# Predictions of a model fitted to DFT for real and hypothetical materials

formula; space group; method; predicted SOC-corrected minimum direct gap [eV]
V2Te2O7; C2/m; ML-GW (G0W0 from r2SCAN); 2.0
MgBe₂Te₃; Cmc2₁; ML-HSE06; 3.0
HBiBr4; C2/m; ML-r2SCAN+rVV10; 2.3
Cs₂CaBeCl₆; Fm3̄m; ML-r2SCAN; 6.0
Sb₂OTe₂; P1̄; ML-HSE06; 0.8
CsK₃ZnBi₂; P6₃/mmc; ML-HSE06; 0.6
K₂CdBe₂F₈; R3̄m; ML-r2SCAN; 6.3
BaY₂Te₄; Pnma; ML-r2SCAN+rVV10; 0.9